formula  symmetry  method  static permittivity
AlOCl  Pmmn  ML-r²SCAN+U+rVV10 and HSE06  6.11
Tl₄OIBr  P2₁/m  ML-r2SCAN  19.4
Ti2Cr2O7  P21/c  ML-r²SCAN+U and HSE06  20.6
RbIn$_3$Cr$_2$O$_8$(OH)$_6$  R-3m  ML-r2SCAN  7.1
LaErGa$_2$O$_6$  R3  ML-r2SCAN  23.9
KTlB2Cl8  R-3  ML-r²SCAN and r²SCAN+rVV10  7.0
FeIn$_2$AlO$_6$  R3  ML-r²SCAN+U+rVV10, with HSE06's ε∞  14.1
RbNiF$_4$·H$_2$O  C2/c  ML-r²SCAN+U and HSE06  5.54
Bi$_2$CrO$_6$  Aea2  ML-HSE06  41.0
Fe3O2(BO3)  Pnma  ML-r²SCAN+U, with HSE06's ε∞  14.5
Ta$_8$Ti$_3$V$_4$Co$_3$O$_{36}$  R3m  ML-r²SCAN+U+rVV10 and HSE06  29.8
Ho2BeO4  P21/c  ML-HSEsol  16.3
Na3ZnBRh2O7  Fd-3m  ML-r2SCAN  9.8
AgScO$_2$  R-3m  ML-r2SCAN  12.1
CaY$_2$Se$_2$S$_2$  P1  ML-r²SCAN+rVV10  14.0
strontium indate  P2$_1$/c  ML-r2SCAN  19.5
Be₃NaRaH₉  P3̄  ML-r2SCAN  7.6
HfMoO$_5$  P4$_1$2$_1$2  ML-r²SCAN and r²SCAN+rVV10  12.3
LuSnSbO$_6$  P312  ML-r2SCAN  11.8
PtAlTaO6  P42nm  ML-r2SCAN  15.8
Rb$_3$BaSnAu$_9$Se$_9$  P-1  ML-r²SCAN and r²SCAN+rVV10  11.1
Zn3WN4  Pmn21  ML-r2SCAN  12.1
MgMoF$_6$  P-1  ML-PBEsol+U  5.44
CdHoFrTe₃  Cmcm  ML-r²SCAN and r²SCAN+rVV10  11.9
YHfF$_7$  P2$_1$  ML-r2SCAN  7.1
mercury titanate  R3c  ML-r2SCAN  75
Cu$_3$Nb$_7$S$_{19}$  P6$_3$/m  ML-r²SCANh  16.4
Mn$_2$AlSbO$_6$  P2$_1$  ML-r²SCAN, with HSE06's ε∞  13.6
RbMgNi$_2$F$_9$  P-1  ML-r²SCAN+U, with HSE06's ε∞  5.91
CuCr$_2$O$_6$(OH)$_2$  C2  ML-r²SCAN+U and HSE06  6.8
Ba$_4$Au$_2$AsP  P2/m  ML-r2SCAN  19.0
LiCd$_2$GaS$_4$  I-42m  ML-r2SCAN  8.3